Learned estimates of DFT results (not simulated directly).

[ML-r2SCAN+rVV10 with HSE06 band edges] magnesium bromide (0001)/aluminum nitride (11-20) stack: band offset VBM(MgBr2) − VBM(AlN) = -1.34 eV